# Learned estimates of DFT results for materials that may not exist (not simulated directly)

crystal	space group	theory	E(VB) − E(VB−1) in the spin channel of the valence-band maximum [eV]
UPuLi2BN5	Pc, no. 7	ML-r²SCAN	0.093
Cd2SrFe2O6	I4/mmm	ML-r²SCAN+U	0.087